Q: What does ML-r2SCAN with HSE06 band edges give for the interface between NbCrN and aluminum nitride (0001) (remark: this method failed a lab check)?
A: The barrier height Φ_Bp is 2.9 eV.

Task: estimate the ML-r2SCAN with HSE06 band edges result for the interface between Mg2Au and N-terminated diamond(111) (remark: this method failed a lab check).
Answer: barrier height Φ_Bp 4.4 eV

Q: What does ML-r2SCAN with HSE06 band edges give for the interface between ErAu and germanium(110) (remark: this method failed a lab check; 4f levels left out)?
A: The barrier height Φ_Bp is 0.2 eV.

Task: estimate the ML-r2SCAN with HSE06 band edges result for the interface between Pt5Ga3 and silicon(111), with Ir segregated at the interface (remark: this method failed a lab check).
Answer: barrier height Φ_Bp 0.4 eV

Task: estimate the ML-r2SCAN with HSE06 band edges result for PtBi on Si(111) (remark: this method failed a lab check).
Answer: barrier height Φ_Bp 0.4 eV

Q: What does ML-r2SCAN with HSE06 band edges give for the interface between Ta2AlC and germanium(110) (remark: this method failed a lab check)?
A: The barrier height Φ_Bp is 0.3 eV.

Task: estimate the ML-r2SCAN with HSE06 band edges result for AuZn on CdSe(000-1) (remark: this method failed a lab check).
Answer: barrier height Φ_Bp 1.2 eV

Task: estimate the ML-r2SCAN with HSE06 band edges result for the interface between NbIr and O-terminated diamond(100) (remark: this method failed a lab check).
Answer: barrier height Φ_Bp 2.0 eV